These calculated values have been blurred a little, so none is exact

Calculations on La on Hf's site next to Sc on Hf's site in HfO2 [Pca21] with approximate HSE06 (remark: the host may rearrange around La_Hf–Sc_Hf(+2); the host may rearrange around La_Hf–Sc_Hf(+1)) yield a (2+/+) CTL above the VBM of 0 eV. With approximate HSE06, we obtain for Be on Si's site next to interstitial H in 4H-SiC [P63mc] a (0/−) CTL above the VBM of 0.66 eV. With approximate HSE06, we obtain for a vacancy of Al next to a vacancy of O in theta-Al2O3 [C2/m] a pairing energy ((V_Al-V_O)[+] formed from V_Al[−] + V_O[2+], positive if bound) of 2.29 eV. Calculations on a complex of La replacing Zr and a missing O atom (La_Zr–V_O) in zircon-type O4SiZr with approximate HSE06 yield a pairing energy ((La_Zr-V_O)[−] formed from La_Zr[−] + V_O[0], positive if bound) of 0.67 eV. Calculations on Cl migration by the vacancy mechanism in GeO2 [P42/mnm] (rutile, on O's site, paired with a vacancy of O, charge +1) with approximate r2SCAN yield a 3D migration energy barrier E_m of 4.25 eV. Calculations on a complex of S replacing As and Te replacing As (S_As–Te_As) in AsGa with approximate HSE06 (remark: the host may rearrange around S_As–Te_As(0)) yield a (2+/0) CTL above the VBM of 1.61 eV. Calculations on a complex of Sc replacing Ga and Sn replacing Ga (Sc_Ga–Sn_Ga) in GaN with approximate HSE06 yield a pairing energy (Fermi level at the conduction band minimum, positive if bound) of 0.04 eV. With approximate HSE06, we obtain for a complex of F replacing O and N replacing O (F_O–N_O) in rhombohedral AlLaO3 [R-3c, #167] a pairing energy ((F_O-N_O)[5+] formed from F_O[+] + N_O[4+], positive if bound) of -0.35 eV. Calculations on a complex of Sc replacing Zr and Ta replacing Zr (Sc_Zr–Ta_Zr) in monoclinic O2Zr [P2_1/c, #14] with approximate HSE06 yield a pairing energy ((Sc_Zr-Ta_Zr)[−] formed from Sc_Zr[−] + Ta_Zr[0], positive if bound) of 0.08 eV. Calculations on a complex of a substitutional O atom and a substitutional Sn atom (O_C–Sn_C) in cubic diamond (C) with approximate HSE06 yield a pairing energy ((O_C-Sn_C)[+] formed from O_C[+] + Sn_C[0], positive if bound) of 2.81 eV.